Within ML-r2SCAN, Fe3Co5(1 5 1) surface [Cmmm] is found to have an average surface stress (fxx + fyy)/2 (positive in tension) of 2.54 N/m.